All results below come from a machine-learned surrogate that estimates what the named method would give; none is a calculation or measurement. Some random noise has been added.

In the ML-HSE06 description of CaF2 (Fm-3m) with one Ba atom in place of a host Ca atom sitting right next to a single Au interstitial, the neutral-pair binding energy (positive when the pair is more stable than its separate neutral parts) is 0.9 eV.
The binding energy (energy released when two neutral defects form a neutral pair) for the O vacancy with substitutional Ru on the Ge site as its nearest neighbour in quartz-type GeO2, according to ML-HSE06, is 3.04 eV.
Note on the product of interstitial Cr falling into a single O vacancy in rock-salt MgO (remark: all defects neutral): defect-defect binding energy with ML-HSE06 is 3.8 eV.
ML-HSE06 predicts the pair binding energy (energy of the isolated neutral defects minus that of the neutral pair) for an interstitial Cu atom with Mn occupying one W site as its nearest neighbour in bulk 2H-WSe2 to be about 0.9 eV.
The pair dissociation energy (energy needed to split the neutral pair into isolated neutral defects) that ML-HSE06 assigns to substitutional Y on the Si site in the first coordination shell of interstitial Pd in 3C-SiC is 2.3 eV.
